Values estimated by a neural network for possibly hypothetical materials:

| formula | space group | functional | α<sub>V</sub>/3 at 300 K (r2SCAN) [ppm/K] |
|---|---|---|---|
| Cs<sub>3</sub>KAu<sub>4</sub> | #47 | ML-r2SCAN, quasi-harmonic to first order | 29.6 |
| ScCoC<sub>2</sub> | #38 | ML-r2SCAN, quasi-harmonic to first order | 7.2 |